Approximate values from a learned model (not calculations).

Compound & Symmetry & Functional & Estimated min. direct gap [eV] \\
\hline
V$_{2}$Cu$_{3}$BiPO$_{11}$ & C2/m, No. 12 & ML-HSE06 & 2.28 \\
ordered MgBe$_{3}$Te$_{1.5}$Se$_{2.5}$ & P1, No. 1 & ML-HSE06 & 3.39 \\
BiTaO4 & P-1 & ML-HSE06 & 4.22 \\
SrPb$_{2}$O$_{2}$Te & P2$_{1}$/m, No. 11 & ML-HSE06 & 2.24 \\
CuGaP$_{2}$S$_{6}$ & P-31c, No. 163 & ML-HSE06+D3 & 2.16 \\
In3Cd2GeF9 & P-3m1 & ML-HSE06 & 3.11 \\
RbTlO$_{2}$ & R-3m, No. 166 & ML-HSE06 & 2.21 \\
Ba7CaPd2O12 & R32 & ML-r2SCAN & 2.08 \\
boron arsenate & C222$_{1}$, No. 20 & ML-r2SCAN & 5.25 \\
Zn$_{2}$CsF$_{5}$ & Cmcm, No. 63 & ML-HSE06 & 6.66 \\
Ca$_{4}$ReN$_{5}$ & I4, No. 79 & ML-HSE06 & 2.48 \\
HgBe$_{3}$Se$_{4}$ & P3, No. 143 & ML-r2SCAN+rVV10 & 2.20 \\